Machine-learning estimates for known or invented materials:

| Compound | Functional | Energy per unit interface area [J m⁻²] |
|---|---|---|
| VPd3/Ge(111) interface | ML-r²SCAN | -0.21 |
| TiAl3/Si(001) interface | ML-r²SCAN | 1.06 |
| YZn3/GaN(10-10) interface | ML-r²SCAN | 0.49 |
| La5Si3/c-BN(001) interface | ML-r²SCAN | 2.95 |
| ZrZn2/GaSb(110) interface | ML-r²SCAN | 0.49 |
| Zr2Ni/H-terminated diamond(001) interface | ML-r²SCAN | 1.96 |
| TiC/CdTe(001) interface | ML-r²SCAN | 0.86 |
| ScAs/AlGaSb2(110) interface | ML-r²SCAN | 0.85 |
| Hf5Si3/Si(001) interface, with Au segregation | ML-r²SCAN | 0.86 |
| VPt/Si(111) interface, with S segregation | ML-r²SCAN | -0.06 |
| ZrNi2Ga/BP(110) interface | ML-r²SCAN | 1.11 |
| NiAl/AlGaAs2(001) interface | ML-r²SCAN | 1.35 |
| Nb3Ga/Si(110) interface, with Bi segregation | ML-r²SCAN | 0.58 |
| WN/AlAs(110) interface | ML-r²SCAN | -1.11 |
| ScIn3/GaAs(001) interface | ML-r²SCAN | 0.23 |
| PdSn/c-BN(001) interface | ML-r²SCAN | 5.04 |
| VB on GaSb(001) | ML-r²SCAN | 2.17 |
| TaSi2/CdZnTe2(001) interface | ML-r²SCAN | 1.62 |
| TiS on AlGaN2(000-1) | ML-r²SCAN | -0.17 |
| TaAl3/ZnO(000-1) interface | ML-r²SCAN | -3.39 |
| ZrPt3/InP(001) interface | ML-r²SCAN | 0.81 |
| Hf4CuSi4 on BeTe(001) | ML-r²SCAN | 0.91 |
| ZrZn on ZnO(000-1) | ML-r²SCAN | -2.68 |
| WRh3/Si(001) interface, with Pt segregation | ML-r²SCAN | -0.80 |
| HfGe2/CdTe(001) interface | ML-r²SCAN | 0.29 |
| BeCu/BP(001) interface | ML-r²SCAN | 1.55 |
| EuSi2/Si(001) interface | ML-r²SCAN | 1.17 |
| CaAg/c-BN(110) interface | ML-r²SCAN | 2.90 |
| LaGa2 on β-Ga2O3(100) | ML-r²SCAN | -0.97 |
| VPt2/InGaP2(110) interface | ML-r²SCAN | 0.57 |
| ZrMo2/GaN(0001) interface | ML-r²SCAN | -1.31 |
| ScSn2 on In2AsP(001) | ML-r²SCAN | -0.13 |